# ML estimates

formula; symmetry; theory; largest phonon DOS gap [cm⁻¹]
Co₂TeO₃F₂; Pnma; ML-r2SCAN+U; 78
AlSiO3; P-31m; ML-r2SCAN; 36
LiBiO₃; Pnma; ML-r2SCAN; 18
Co₆MgN₄; P-6m2; ML-r2SCAN; 105
ordered Zn₀.₇₅Cd₀.₂₅Te; P-43m; ML-r2SCAN+rVV10; 6
PbMg2S4; Cccm; ML-r2SCAN; 4
spinel Al₂ZnSe₄; -; ML-r2SCAN+rVV10; 27
Ag₆Mg₅Li₄O₁₀; P-42m; ML-r2SCAN+U; 15